# Predictions of a model fitted to DFT for real and hypothetical materials

ML-DFT (r2SCAN) gives Al7 Ca22 In7 Ir4 Si2 (P-3m1, trigonal) a K_0 of 43.5 GPa.
ML-DFT (r2SCAN) predicts that Al4 Ga3 Pt3(411) (Im-3m, cubic) has a specific surface energy of 1.26 J m-2.
ML-hybrid DFT (HSE06) predicts that TbB3O6 (terbium metaborate) (Pca21, orthorhombic) has a high-frequency dielectric constant ε_∞ of 3.24.
ML-DFT (r2SCAN) gives RbCoTe2 (P-3m1) an E_form of -0.48 eV per atom.
ML-DFT (r2SCAN) predicts that amorphous Ni42N20Al20B18 (remark: a learned potential made the glass; the modulus is about 15% above a fully relaxed glass's) has a Young's modulus of 151 GPa.
an ML model of a dielectric-dependent hybrid+SOC predicts that β-Al0.25In0.25Ga1.5O3/β-ScLuO3 on β-Al0.75Ga1.25O3(001) (remark: this method failed a lab check) has a barrier height for holes going from β-Al0.25In0.25Ga1.5O3 to β-ScLuO3 of -0.51 eV.
ML-r2SCAN+rVV10 with HSE06 band edges predicts that F-43m CdSe(110) with a P-4m2 AlInAs2(001) [zincblende (100)] overlayer has a barrier height for holes going from AlInAs2 to CdSe of 0.78 eV.
ML-r2SCAN+rVV10 with HSE06 band edges predicts that Fd-3m ZnGa2O4(100) with a F-43m GaAs(100) overlayer has a barrier height for holes going from GaAs to ZnGa2O4 of 3.39 eV.
ML-DFT (r2SCAN) predicts that Cu6 Ga6 Pd5 (Amm2, orthorhombic) has an E_form of -0.35 eV per atom.
ML-DFT (r2SCAN) gives ThSc2Mg (P4/mmm) an ω_p of 3.20 eV.
ML-DFT (r2SCAN) gives Ca1 Cu1 In1 (P-62m, hexagonal) an intrinsic resistivity at 300 K of 19.9 μΩ-cm.
ML-DFT (r2SCAN) gives Cu5 Mn5 Ni6 Pt6 Ta1 Zn1 (P1, triclinic) an elastic shear modulus of 74 GPa.
ML-r2SCAN+rVV10 predicts that a-Al-B-P-Si-O (cation ratio Al:B:P:Si = 38:37:18:7) (remark: a learned potential made the glass) has a formation energy relative to the pure elements of -2.77 eV per atom.
ML-HSE06+SOC gives the In0.875Ga0.125As0.3125P0.6875/GaSb heterojunction on GaSb(110) (remark: this method failed a lab check) a barrier height for holes going from In0.875Ga0.125As0.3125P0.6875 to GaSb of -0.71 eV.
ML-r2SCAN+rVV10 predicts that As4 Cd1 Hg1 O12(100) (C2/m, monoclinic) has an IP of 7.73 eV.
ML-r2SCAN+rVV10 gives a-Hf24Al11.6Ca3.1O47.2N14.1 (remark: a learned potential made the glass) a mass density of 7.62 g/cm³.
ML-r2SCAN+rVV10 with HSE06 band edges gives P-4m2 InGaSb2(100) [zincblende (110)] on Pm-3m Ca3BiN(110) a barrier height for holes going from InGaSb2 to Ca3BiN of -0.33 eV.
ML-r2SCAN and r2SCAN+rVV10 gives Ge1 Hg1 Se3 Zn1 (Pbam, orthorhombic) an ε(0) of 15.9.
ML-r2SCAN+rVV10 with HSE06 band edges gives Ag(111) on CaTiO3(001) (orthorhombic perovskite structure) an n-type Schottky barrier of 0.37 eV.
ML-DFT (r2SCAN) predicts that Ca4 La5 Sn3 Sr1 (Cmcm, orthorhombic) has a predicted band gap E_g of 0.00 eV.
ML-r2SCAN+rVV10 with HSE06 band edges gives the Ir(111)–monolayer WSSe (Se side down) interface (remark: this method failed a lab check) an n-type Schottky barrier of 1.15 eV.
ML-r2SCAN+rVV10 with HSE06 band edges gives Pbam Ti9Se2(100) on Pna21 ZnSiN2(010) (remark: this method failed a lab check) an n-type Schottky barrier of 2.00 eV.
an ML model of the study of a defect (r2SCAN, against HSE06's band edges) predicts that mercury at an interstitial site in Ba3 O6 Y2 (I4/mmm, tetragonal) (remark: further charges may be stable) has a defect formation energy E_f (E_F at midgap, most favorable chemical potentials) of 1.82 eV.
ML-r2SCAN+rVV10 with HSE06 band edges gives Tl(0001)/YF3(001) an n-type Schottky barrier of 3.84 eV.
ML-r2SCAN+rVV10 predicts that Pb(001)/BeAl2O4(100) (remark: this method failed a lab check) has an ideal work of separation (W_sep) of 0.81 J m-2.
ML-DFT (PBEsol) gives a (110)-oriented surface of TaAs2 (tantalum diarsenide) (I4/mmm, tetragonal) a work function φ of 4.59 eV.
ML-DFT (r2SCAN) predicts that Al6 Mg4 O12 S1 (I-43m, cubic) has an elastic shear modulus of 45.4 GPa.
ML-r2SCAN+rVV10 with HSE06 band edges gives CuAu(101) on Zr-ended SrZrO3(101) (orthorhombic perovskite structure) an n-type Schottky barrier of 2.29 eV.
ML-DFT (r2SCAN) predicts that Al2 Fe3 Hf3 Pd1 (Cmmm, orthorhombic) has an ω_p of 2.73 eV.
ML-hybrid DFT (HSE06) gives Ag1 Cr2 Na2 O8 (P-1, triclinic) a predicted band gap E_g of 2.04 eV.
ML-r2SCAN+D4 gives Tl(C5H5N)(SCN) (P212121, orthorhombic) a K_0 of 12.4 GPa.
ML-r2SCAN with hybrid band edges predicts that the Al0.7Ca0.3O1.35/GaN insulator-semiconductor interface (remark: a learned potential made the glass; this method failed a lab check) has a conduction band offset (CBO, barrier for electrons) of 2.23 eV.